Estimated by a model fitted to DFT

Compound, Theory, Remark, Work of separation [J/m²]
Pm-3m MgAu(111) on Fd-3m YIr2(111), surrogate r2SCAN+rVV10, -, 3
YZn(100)/SiO2(100) (I-42d) interface, surrogate r2SCAN+rVV10, this method failed a lab check: work of separation, 2.89
LaMg3(110)/SiC(110) (F-43m) interface, surrogate r2SCAN+rVV10, this method failed a lab check: work of separation, 2.78
CoSi(110)/SiGe(110) interface, surrogate r2SCAN+rVV10, this method failed a lab check: work of separation, 2.29
CuAu(001)/NdSe2(100) interface, surrogate r2SCAN+rVV10, this method failed a lab check: work of separation, 1.68
SrTiO3(110)/Rb2S(110) interface, surrogate r2SCAN+rVV10, -, 0.78
Pnma TiSi(001) on Pmmn RuB2(001), surrogate r2SCAN+rVV10, -, 3.46
RuO2(110)/MgAg(110) interface, surrogate r2SCAN+rVV10, -, 2.76
PbZrO3(001)/NdOBr(001) interface, surrogate r2SCAN+rVV10, -, 0.48
NiAs(10-11)/MoB2(01-12) interface, surrogate r2SCAN+rVV10, -, 3.29
Sc2O2S(0001)/TiO2(100) (P4_2/mnm) interface, surrogate r2SCAN+rVV10, -, 1.12
P6222 TaGe2(10-10) on I4/mcm Mo5Si3(110), surrogate r2SCAN+rVV10, -, 3.54
Re(0001) on a WSi2(001) (molybdenum disilicide type) substrate, surrogate r2SCAN+rVV10, "this method has passed no lab check, and failed one on pairs that react", 4.67
tetragonal GeO2(100)/CaMg2N2(0001) interface, surrogate r2SCAN+rVV10, -, 0.91
HfTe3(001)/SrHfO3(010) interface, surrogate r2SCAN+rVV10, this method failed a lab check: work of separation, 0.57
P-3m1 CaI2(0001) on I4/mmm OsAl2(001), surrogate r2SCAN+rVV10, -, 0.22